Predictions of a model fitted to DFT for known or invented materials (not simulated directly):

Within ML-r²SCAN+rVV10, Y$_7$Nb$_2$GaTe$_2$S$_4$ in P$\bar{3}$m1, #164 is found to have a magnetic moment per atom of 0.000 Bohr magnetons per atom.